Neural-network predictions for materials that may not exist (not calculations)

compound  space group  functional  result
Ba6Pb2Ti3SnO18  Cm  ML-G0W0 with spin-orbit coupling  predicted VBM–CBM gap 2.70 eV
ordered Ba0.75Sr0.75Ca0.5ZnO3  P-1  ML-r²SCAN+rVV10  average electron effective mass 0.45 mₑ